Values estimated by a neural network for real and hypothetical materials.

| crystal | space group | system | functional | result |
|---|---|---|---|---|
| Sr2LaMgRh3 | P4/mmm, #123 | - | ML-r²SCAN | imaginary part of the dielectric constant due to interband transitions at 1.5 eV 19.0 |
| La2TiWO7Cl2 | P42/m, #84 | T = 300 K | ML-r²SCAN | lattice thermal conductivity (kL) 2.75 W/m·K |